Estimates, from a fitted model

Each compound, then its ML-estimated bulk modulus [GPa]
V₂Zn₅Br₄O₂₀: 43.2
Sb₁.₉₆P₀.₀₄Se₃: 29.8
GdB2N2: 158
P2S2O11: 34.4
Ge₀.₂₅Sn₀.₇₅Te: 34.0
YbO₂: 177
Fe₁.₂Co₁.₈Ge₁.₀₈: 194
K₂Ce(TaO₄)₂ (P2₁/c): 96
HfTiNbAg: 122
BaZrAs₂: 63
Ba₃Ta₂Al₄O₁₄: 105
CdNi4O8: 109
Na5GeO4 (P21/c): 51
TmCo2Si2: 153
AlH₆N₃: 24.7
NiSn₂As₂: 83